{"compound": "ScHBrF", "space_group": "R3̄m", "method": "ML-r2SCAN+rVV10", "energy difference between the first and second conduction bands [eV]": 0.04}
{"compound": "Sr3Zn2Au4", "space_group": "C2/m", "method": "ML-r2SCAN", "absorptance averaged over the solar spectrum in the opaque limit [%]": 35.8}
{"compound": "BaPdPtIn₅", "space_group": "Imm2", "method": "ML-r2SCAN", "absorptance averaged over the solar spectrum in the opaque limit [%]": 34.9}
{"compound": "Cr₂Ir₅B₂As", "space_group": "P4/mbm", "method": "ML-r2SCAN", "imaginary part of the interband dielectric function at 1.5 eV": 27.8}
{"compound": "NbSnO4", "space_group": "P-1", "system": "at 300 K", "method": "ML-r2SCAN", "ρc_v [MJ/(m³ K)]": 2.49}
{"compound": "YGa₆Ir", "space_group": "P4/mmm", "method": "ML-r2SCAN", "bandwidth of hyperbolic dispersion [eV]": 0.000}
{"compound": "AuGe(PO₄)₂", "space_group": "C2/m", "system": "for T = 300 K", "method": "ML-r2SCAN", "lattice thermal conductivity [W m⁻¹ K⁻¹]": 4.7}
{"compound": "Pt₃Mo₂O₈(OH)₂", "space_group": "P2₁/c", "method": "ML-r2SCAN", "elastic modulus c66 [GPa]": 50.2}
{"compound": "SrY₂Sc₃Al₁₀Pt₆", "space_group": "R3̄m", "method": "ML-r2SCAN", "imaginary permittivity ε″ at 633 nm": 15.3}
{"compound": "HfNiIr₂", "space_group": "P4/mmm", "method": "ML-r2SCAN", "position of the reflectivity dip [nm]": 591}
{"compound": "GaAg4SnPd3", "space_group": "Imma", "method": "ML-r2SCAN", "optical absorption per unit volume of a small spherical particle in water between 700 and 1350 nm [μm²/μm³]": 4.24}
{"compound": "LaPdAg₆", "space_group": "P4/mmm", "method": "ML-r2SCAN", "remark": "probably metallic, and in good metals electrons carry most of the heat", "minimum phonon thermal conductivity [W m⁻¹ K⁻¹]": 0.504}